Learned estimates of DFT results for materials that may not exist.

Task: estimate the ML-r2SCAN+rVV10 result for non-crystalline (GeO2)0.726(B2O3)0.274 (remark: a learned potential made the glass).
Answer: dens. 3.01 g/cm3

Task: estimate the ML-r2SCAN with hybrid band edges result for the a-La0.8Sc0.2O1.5/SiGe insulator-semiconductor interface (remark: a learned potential made the glass; this method failed a lab check).
Answer: ΔE_c (La0.8Sc0.2O1.5 relative to SiGe) 2.24 eV

Task: estimate the ML-DFT-r2SCAN result for Cr3Ga on CdZnTe2(110).
Answer: specific interfacial energy 1.71 J m⁻²

Q: What does ML-r2SCAN+rVV10 give for bilayer V2GaS2 (remark: this method failed a lab check)?
A: The reversible work of separation per unit interface area is 0.404 J m⁻².

Task: estimate the ML-r2SCAN with HSE06 band edges result for Sr5Ge3 deposited on CdTe(001) (remark: this method failed a lab check).
Answer: E_c − E_F at the interface -0.08 eV

Task: estimate the ML-HSE06, on the structure from r2SCAN+U result for triclinic C3H7O8Yb [P-1, #2].
Answer: ion-clamped dielectric constant from the HSE06 hybrid functional 2.42

Task: estimate the ML-DFT-r2SCAN result for Cu alloyed with I (T = 400 K).
Answer: free energy of grain boundary segregation -1.32 eV

Task: estimate the ML-DFT-r2SCAN result for a dilute Sn solute in Ag [Fm-3m].
Answer: solution energy E_sol (elemental solute reference) 0.04 eV